| Formula | Theory | CBO (film − the substrate) [eV] |
|---|---|---|
| film of tetragonal ZnF2(100) on trigonal La2O3(0001) | ML-r2SCAN+rVV10 with HSE06 band edges | -1.60 |
| R3m RbIO3(11-20) on F-43m LaAs(110) | ML-r2SCAN+rVV10 with HSE06 band edges | -0.43 |
| Pnnm OsAs2(001) on Pnma LaScO3(001) | ML-r2SCAN+rVV10 with HSE06 band edges | -1.76 |
| film of tetragonal CdZnTe2(100) [zincblende (110)] on rhombohedral Sb2TeSe2(0001) | ML-r2SCAN+rVV10 with HSE06 band edges | 0.88 |